# Values estimated by a neural network for possibly hypothetical materials (not simulated directly)

ML-r²SCAN run on interface between Au3Os and Al2O3 (remark: a learned potential made the glass) finished: work per unit area to separate the interface without relaxation = 0.59 J m⁻²
ML-r2SCAN+rVV10 with HSE06 band edges run on Fm-3m SrO(100) on Fd-3m Bi2Sn2O7(110) finished: valence band step from the substrate to the film = 0.50 eV
an ML model of the study of adsorption in HSE06+D4 (starting from r2SCAN's structures) run on orthorhombic CaPdIn in Pnma, (100) face finished: CO adsorption energy (HSE06+D4) = -1.12 eV
ML-r²SCAN run on LiNbO3-type magnesium metastannate finished: average linear thermal expansion coefficient at 300 K = 6.7 10⁻⁶/K
ML-r²SCAN run on MgZr6As4N4 in Pnma, (210) surface finished: specific surface energy = 1.06 J m⁻²
ML-r²SCAN run on orthorhombic SrCaZrNb in C222, (001) face finished: specific surface energy = 0.42 J m⁻²
ML-HSE06 run on tetragonal Mg2Ni3PdP4 in P-4m2 finished: estimated electronic band gap = 0.00 eV
ML-r2SCAN with HSE06 band edges run on InAl3As4 in P-43m, In vacancy, in the growth that favours it most (remark: further charges may be stable) finished: formation energy (EF = Eg/2) = 2.82 eV
ML-r2SCAN with HSE06 band edges run on AuCu3 on AlGaAs2(001) (remark: this method failed a lab check) finished: Schottky barrier Φn = 1.00 eV
ML-r2SCAN with HSE06 band edges run on Ca2V2O7 in P-31c, Nd on Ca's site (remark: further charges may be stable; 4f levels left out) finished: (0/−1) CTL above the VBM = 4.74 eV
ML-r²SCAN run on amorphous SiO2/HfO2 with an oxide layer of 75% Pb and 25% Hg (remark: a learned potential made the glass; this method failed a lab check; the HfO2 is largely crystalline) finished: threshold voltage shift = -0.897 V
ML-r²SCAN run on trigonal Ag4BiSe7 in P312 finished: bulk modulus B0 = 48.5 GPa